Surrogate-model predictions

niobium diboride (10-11) [P6/mmm] with a trivanadium silicide (110) [Pm-3n] overlayer was studied in ML-r2SCAN+rVV10, where its work of separation equals 4.3 J/m².
I4/mmm NbGa3(112) on P63/mmc TiSe(10-10) was studied in ML-r2SCAN+rVV10, where its work of separation equals 1.5 J/m².
Within ML-r2SCAN+rVV10, scandium monogermanide (010) [Cmcm] with a Ta3Al2C(110) [P4132] overlayer is found to have a work of separation of 2.7 J/m².
Within ML-r2SCAN+rVV10, palladium(110) [Fm-3m] with a cobalt disilicide (110) [Fm-3m] overlayer is found to have a work of separation of 4.2 J/m².
Within ML-r2SCAN+rVV10, strontium cyanamide (01-12) [R-3m] with a gallium phosphide (100) [F-43m] overlayer is found to have a work of separation of 0.9 J/m².
Within ML-r2SCAN+rVV10, dysprosium dihydride (111) [Fm-3m] with a molybdenum dioxide (010) [P21/c] overlayer is found to have a work of separation of 2.7 J/m².
Sr2Ru3O10(10-1) [C2/m] with a VNi3(101) [I4/mmm] overlayer was studied in ML-r2SCAN+rVV10, where its work of separation equals 5.3 J/m².
Within ML-r2SCAN+rVV10, YZn(100) [Pm-3m] with a Nb4O5(100) [P42/nmc] overlayer is found to have a work of separation of 3.4 J/m².
gadolinium tantalate (001) [P2/c] with a barium titanate (010) [Amm2] overlayer was studied in ML-r2SCAN+rVV10, where its work of separation equals 1.6 J/m².
Within ML-r2SCAN+rVV10, a film of rhenium(0001) on calcium titanate (001) (remark: this method failed a lab check: a work of adhesion's change between two substrates) is found to have a work of separation of 1.6 J/m².
SrN6(113) [Fddd] with a Cu2SnTe3(010) [Imm2] overlayer was studied in ML-r2SCAN+rVV10 (remark: this method failed a lab check: work of separation), where its work of separation equals 0.3 J/m².
Within ML-r2SCAN+rVV10, calcium sulfide (100) [Fm-3m] with a niobium diselenide (0001) [P63/mmc] overlayer (remark: this method failed a lab check: work of separation) is found to have a work of separation of 0.4 J/m².
Within ML-r2SCAN+rVV10, platinum digermanide (010) [Pnnm] with a copper(111) [Fm-3m] overlayer is found to have a work of separation of 2.4 J/m².
Within ML-r2SCAN+rVV10, calcium hydride chloride (001) [P4/nmm] with a Ta2GaC(0001) [P63/mmc] overlayer (remark: this method failed a lab check: work of separation) is found to have a work of separation of 0.4 J/m².
a film of Pt3Sn(111) on N-terminated ε-TaN-structured tantalum nitride (11−21) was studied in ML-r2SCAN+rVV10 (remark: this method has passed no lab check, and failed one on pairs that react), where its work of separation equals 2.5 J/m².
Within ML-r2SCAN+rVV10, silver molybdate (110) [Fd-3m] with a magnesium fluoride (110) [P42/mnm] overlayer is found to have a work of separation of 0.6 J/m².
Within ML-r2SCAN+rVV10, molybdenum(100) [Im-3m] with a Nb6C5(110) [C2/m] overlayer is found to have a work of separation of 4.3 J/m².
dimolybdenum boride (001) [I4/mcm] with a copper(110) [Fm-3m] overlayer was studied in ML-r2SCAN+rVV10, where its work of separation equals 3.9 J/m².
Within ML-r2SCAN+rVV10, Pm-3m ZrRh3(110) on Pm-3n V3Si(110) is found to have a work of separation of 6.4 J/m².
Within ML-r2SCAN+rVV10, magnesium silicon nitride (010) [Pna21] with a hafnium monosilicide (110) [Pnma] overlayer (remark: this method failed a lab check: work of separation) is found to have a work of separation of 1.7 J/m².
Within ML-r2SCAN+rVV10, Mo3Al2C(100) [P4132] with a TiRe(100) [Pm-3m] overlayer is found to have a work of separation of 6.5 J/m².
Within ML-r2SCAN+rVV10, barium hexafluoronickelate(IV) (11-20) [R-3m] with an aluminum(111) [Fm-3m] overlayer (remark: this method failed a lab check: work of separation) is found to have a work of separation of 2.7 J/m².
Fm-3m PbSe(100) on Immm Na2PtO2(010) was studied in ML-r2SCAN+rVV10, where its work of separation equals 0.8 J/m².
Within ML-r2SCAN+rVV10, strontium orthotitanate (001) [I4/mmm] with a CoGa3(001) [P42/mnm] overlayer (remark: this method failed a lab check: work of separation) is found to have a work of separation of 1 J/m².
lithium phosphide (10-10) [P63/mmc] with a cesium dichloroiodide (11-20) [R-3m] overlayer was studied in ML-r2SCAN+rVV10, where its work of separation equals 0.8 J/m².
Within ML-r2SCAN+rVV10, copper diselenide (010) [Pnnm] with a copper dialuminide (101) [I4/mcm] overlayer is found to have a work of separation of 1.5 J/m².
Ru2Si(010) [Pnma] with a manganese bismuth (10-10) [P63/mmc] overlayer was studied in ML-r2SCAN+rVV10, where its work of separation equals 2.3 J/m².
Within ML-r2SCAN+rVV10, silver gallium selenide (101) [I-42d] with a ruthenium diselenide (100) [Pa-3] overlayer is found to have a work of separation of 0.7 J/m².
Within ML-r2SCAN+rVV10, SrSn(001) [Cmcm] with an aluminum(111) [Fm-3m] overlayer is found to have a work of separation of 1.1 J/m².
Within ML-r2SCAN+rVV10, barium iodide (100) [Pnma] with a tantalum hemicarbide (0001) [P-3m1] overlayer (remark: this method failed a lab check: work of separation) is found to have a work of separation of 0.9 J/m².
germanium telluride (111) [Fm-3m] with an indium monotelluride (100) [Fm-3m] overlayer was studied in ML-r2SCAN+rVV10 (remark: this method failed a lab check: work of separation), where its work of separation equals 0.5 J/m².
Fm-3m YN(100) on Fm-3m BaSe(100) was studied in ML-r2SCAN+rVV10, where its work of separation equals 0.5 J/m².